an ML model of a dielectric-dependent hybrid with spin–orbit coupling predicts that the Pb<sub>0.5</sub>Sr<sub>0.5</sub>SnO<sub>3</sub>/NaSbO<sub>3</sub> interface, pseudomorphic on BaTiO<sub>3</sub>(001) (remark: this method failed a lab check) has a hole barrier from Sr<sub>0.5</sub>Pb<sub>0.5</sub>SnO<sub>3</sub> into NaSbO<sub>3</sub> of 1.16 eV.